Within ML-r²SCAN, amorphous (SnO₂)₀.₅₈(Nb₂O₅)₀.₁₃₆(ZnO)₀.₂₈₄ (remark: a learned potential made the glass) is found to have a static dielectric constant of 16.5.
Within ML-HSE06 + SOC, a Ge₀.₇₈₁₂₅Si₀.₂₁₈₇₅/Si₀.₂₈₁₂₅Ge₀.₆₅₆₂₅Sn₀.₀₆₂₅ heterostructure grown on GaAs(001) (remark: this method failed a lab check) is found to have a hole barrier from the first layer into the second of -0.06 eV.
Within ML-r²SCAN, LaSi₄Al₈ [R3] is found to have a mean linear thermal expansion at 300 K of 13.2 ppm/K.
C12H16Br2CuN4O2 [P-1] was studied in ML-r2SCAN+rVV10, where its hole mass equals 14.4 m_e.
ScAg₂Se₃ [C2/m] was studied in ML-r²SCAN, where its plasma frequency equals 2.19 eV.
Within ML-r2SCAN+rVV10, BiAuHfTe4 [Cm] is found to have an estimated band gap of 0.35 eV.
sodium trifluorozincate [Pm3̄m] was studied in ML-r²SCAN, where its electronic permittivity equals 2.19.
KCa₃Hf₂NbO₁₀ [Amm2] was studied in ML-r²SCAN, where its formation energy equals -3.33 eV/atom.
Within ML-r2SCAN+rVV10, the (11-22) surface of RbWO3 [P63/mmc] is found to have a work function of 3.07 eV.
Ag₂B₃Pd₁₂Au [R3m] was studied in ML-GGA-PBEsol, where its shear modulus equals 53 GPa.
Within ML-r²SCAN, Sr₈Cu [I4/mmm] is found to have a formation energy of 0.05 eV/atom.
Na₄Cr₂O₅ [Fddd] was studied in ML-r2SCAN+U, where its bulk modulus equals 94 GPa.
Within ML-r²SCAN, amorphous Ni₅₉Fe₁₈Y₁₆Si₇ (at.%) (remark: a learned potential made the glass; the modulus is about 15% above a fully relaxed glass's) is found to have a Young's modulus of 99 GPa.
Within ML-r²SCAN, La3WRu4 [R-3m] is found to have a bulk modulus of 123 GPa.
Within an ML model of a dielectric-dependent hybrid + SOC, a NaTaO₃/SrTiO₃ heterostructure grown on KNbO₃(001) (remark: this method failed a lab check) is found to have a hole barrier from the first layer into the second of -0.40 eV.
Within ML-r²SCAN, Ba₃CdZr₂Re₂O₁₂ [Pn3̄m] is found to have a shear modulus of 96 GPa.
Within ML-r2SCAN on a learned potential's paths, Ta vacancy migration in V₇Ta₆ [R3̄m] (path: the easiest) is found to have a migration barrier of 1.39 eV.
Within ML-r²SCAN, CaY₂Sn₂ [P4/mbm] is found to have a formation energy of -0.76 eV/atom.
NaCrTi₂O₆ [C2/c] was studied in ML-r2SCAN+U, where its bulk modulus equals 94 GPa.
Within ML-r²SCAN, CsSbO(OTl)4 [P-1] is found to have a static dielectric constant of 14.2.
The (101) surface of NdCdAsO [P4/nmm] (from the bulk band edges) was studied in ML-HSE (remark: 4f levels left out), where its ionization energy equals 3.96 eV.
Within ML-r²SCAN, ScMg₂Ag₃ [P4/mmm] is found to have a shear modulus of 29.3 GPa.
Within ML-r2SCANh, PbSiO3 [R-3] (remark: without LO-TO splitting) is found to have a highest zone-center phonon frequency of 850 cm-1.
Within ML-r2SCAN+rVV10 with HSE06 band edges, cubic YPt₃(111) on a hexagonal CuAlO₂(101̄0) substrate (remark: this method failed a lab check) is found to have an electron barrier of 1.55 eV.